Estimates for ideal, clean interfaces

Formula; Functional; Remark; Result
LiBr (100) [Fm-3m]/ZnSe (100) [F-43m] junction; surrogate r2SCAN+rVV10; -; work of separation (WoS) 0.54 J/m²
ScPd3 (100) [Pm-3m]/HfO2 (100) [Pca2_1] junction; surrogate r2SCAN+rVV10; this method failed a lab check: work of separation; work of separation (WoS) 1.79 J/m²
CuPd (110)/WSi2 (001) (molybdenum disilicide structure) interface; surrogate r2SCAN+rVV10; this method has passed no lab check, and failed one on pairs that react; interfacial cleavage energy 4.02 J/m²
PtTe2 (0001) [P-3m1]/Co2MnGa (111) [Fm-3m] junction; surrogate r2SCAN+rVV10; -; work of separation (WoS) 2.35 J/m²
Co2MnSn (111) [Fm-3m]/HoTl (111) [Pm-3m] junction; surrogate r2SCAN+rVV10; -; work of separation (WoS) 3.44 J/m²
VN (100) [Fm-3m]/MgGeAs2 (100) [I-42d] junction; surrogate r2SCAN+rVV10; this method failed a lab check: work of separation; work of separation (WoS) 1.26 J/m²
In (110) [I4/mmm]/CaMoO4 (001) [I4_1/a] junction; surrogate r2SCAN+rVV10; this method failed a lab check: work of separation; work of separation (WoS) 0.39 J/m²
CsN3 (110) [I4/mcm]/Te (10-10) [P3_121] junction; surrogate r2SCAN+rVV10; -; work of separation (WoS) 0.17 J/m²
F-43m ZnTe(100) on Fm-3m CaSe(100); surrogate r2SCAN+rVV10; -; work of separation (WoS) 0.67 J/m²
Pbcn FeAl3Si2(110) on P6/mmm YCu5(10-10); surrogate r2SCAN+rVV10; -; work of separation (WoS) 2.75 J/m²
CuZn(110) on TiO2(100) (rutile structure); surrogate r2SCAN+rVV10; this method failed a lab check: a work of adhesion's change between two substrates; interfacial cleavage energy 0.57 J/m²
RuAl (110) [Pm-3m]/BiInO3 (010) [Pna2_1] junction; surrogate r2SCAN+rVV10; this method failed a lab check: work of separation; work of separation (WoS) 2.15 J/m²
Ru7B3 (0001) [P6_3mc]/C (111) [Fd-3m] junction; surrogate r2SCAN+rVV10; this method failed a lab check: work of separation; work of separation (WoS) 6 J/m²
Cs2ZrCl6 (100) [Fm-3m]/ZnP2 (001) [P4_32_12] junction; surrogate r2SCAN+rVV10; -; work of separation (WoS) 0.21 J/m²
PbS (100) [Fm-3m]/CaSO4 (010) [Cmcm] junction; surrogate r2SCAN+rVV10; -; work of separation (WoS) 0.25 J/m²
Th (111) [Fm-3m]/Ni (110) [Fm-3m] junction; surrogate r2SCAN+rVV10; -; work of separation (WoS) 4.24 J/m²